Estimates, from a fitted model

For each compound: ML-estimated average volume per atom [Å³]; ML-estimated formation enthalpy [eV per atom]; ML-estimated bulk modulus K [GPa]; ML-estimated Debye θ [K]; ML-estimated nanoindentation hardness [HV]
TlAg2H6C4N2F6 | 12.14 -0.83 18 184 133
Cr4IrTe8 | 24.3 -0.33 48 211 276
KNNiO4 | 13.54 -1.05 39 337 194
ScMn1.98SbRh0.02O6 | 11.44 -2.41 170 543 894
Mg3GaSn2 (Fd-3m) | 24.2 -0.20 44 284 296
Zr6H4N3Se2O2 | 12.66 -1.77 140 461 820
Nd4CrSbS9 | 22.2 -1.76 63 276 338
Mn3Cu2Sb8N2O22 | 12.49 -1.47 120 401 758
Ca2Bi17 | 32.3 -0.18 38 107 69
K5CuNO2 | 22.1 -0.93 32 256 183
RbNbGe3S9 | 25.3 -0.74 22 226 231
MnNb2F12 | 14.76 -3.15 18 243 249
Mn3Cs2Ta4O14 | 14.34 -2.76 100 343 686
Ba5Ho8Mg4O21 | 14.25 -3.52 120 398 930
NaNiAsHO4F | 11.16 -1.70 69 433 341
Pr5Ge2C2 | 24.2 -0.65 75 254 429
ZrMo2Se8Br14O2 | 29.8 -0.70 12 129 104
Ta2CoSb2 | 19.21 -0.27 130 255 686
CsK3C3SN2O3 | 20.5 -1.18 18 204 130
KInCuS3 | 23.7 -0.87 33 232 167
MgSc2O4 | 11.70 -3.69 170 677 1035
NaAs2H5CO6 | 11.33 -1.11 24 296 161
KH6C3SO6 | 10.81 -0.95 17 290 124
HgPb2O2F2 | 17.55 -1.46 47 160 188
AgMn0.7Cd0.3F3 | 14.00 -2.12 69 263 183
In12Ag2O19 | 13.25 -1.72 160 373 771
Ti3Mn2NiC | 12.70 -0.49 170 469 1098
CsK2I3 | 47.6 -1.72 11 115 12.3
KNbGe3O9 | 15.11 -2.20 60 394 610
cubic RhAg7 (#225) | 16.60 0.05 120 235 176
trigonal Co0.6Cu0.4I2 (#156) | 32.2 -0.32 16 129 117
V3Au5 | 15.74 -0.06 160 230 262